# Neural-network predictions for possibly hypothetical materials

ML-DFT (r2SCAN) run on Ca₂CdSbP (Cmc2₁, No. 36) finished: E_f = -1.03 eV atom⁻¹
ML-DFT (r2SCAN) run on non-crystalline Sn₀.₃₆Zn₀.₃Al₀.₂₆Ga₀.₀₈O₁.₅₃ (remark: a learned potential made the glass) finished: total dielectric constant (electronic + ionic) = 12.7
ML-DFT (r2SCAN) run on Ba2Ag3In5 (P-31m) finished: E_f = -0.35 eV atom⁻¹
ML-hybrid DFT (HSE06) run on GaAlSeS₂ (Cc, No. 9) finished: predicted E_g = 3.13 eV
an ML model of the study of a defect (r2SCAN, against HSE06's band edges) run on GeSi₇ (R3m, No. 160), aluminum-on-germanium substitution (AlGe) (remark: further charges may be stable) finished: defect formation enthalpy at mid-gap E_F under the growth conditions most favourable to the defect = 0.62 eV
ML-DFT (r2SCAN) run on In3SiAg2AsS6 (P-1) finished: electron band mass = 0.227 mₑ
ML-DD-RSH-CAM run on BiScO₄ (Cmmm, No. 65), barium-on-scandium substitution (BaSc) (remark: further charges may be stable) finished: (0/-1) defect level above the top of the valence band = 1.55 eV
an ML model of a learned potential run on non-crystalline Si₀.₂₇Te₀.₂₆Sb₀.₂₄S₀.₂₃ finished: dens. = 3.92 g/cc
an ML model of a dielectric-dependent hybrid+SOC run on SrTiO₃/CaTiO₃ heterojunction, strained to LaAl₀.₅Y₀.₅O₃ (001) (remark: this method failed a lab check) finished: ΔE_c (CaTiO₃ relative to SrTiO₃) = 0.13 eV
ML-DFT (r2SCAN) run on RhAs₂ (P2₁/c, No. 14) finished: shear modulus μ = 92 GPa
ML-r2SCAN with HSE06 band edges run on AlSi₆P (R3m, No. 160), vacancy on the aluminum sublattice (VAl), at the defect's most favorable μ limit (remark: further charges may be stable) finished: defect formation enthalpy with the Fermi energy at midgap = 3.21 eV
ML-r2SCAN+rVV10 run on Ba(110) on BaO-ended BaZrO3(001) (cubic perovskite structure) (remark: this method failed a lab check) finished: ideal work of separation = 0.74 J m-2
ML-r2SCAN+rVV10 run on non-crystalline Zr₀.₅₁H₀.₄₉ (mass density 1.910 g cm⁻³) (remark: a learned potential made the glass) finished: Young's modulus E = 85 GPa
ML-HSE06+SOC run on In₀.₃₇₅Ga₀.₆₂₅As/AlAs heterojunction, strained to GaAs (001) (remark: this method failed a lab check) finished: ΔE_c (AlAs relative to In₀.₃₇₅Ga₀.₆₂₅As) = 0.44 eV
ML-DFT (r2SCAN) run on KMnNpO₆ (P312, No. 149), neutral vacancy on the oxygen sublattice (VO), under oxygen-rich conditions finished: energy of formation = 2.09 eV
ML-HSE06 on a learned potential's paths run on EuB₂O₄ (Pbcn, No. 60), vacancy-mediated europium self-diffusion, ion charge: 2, path: the easiest finished: barrier height for migration = 1.87 eV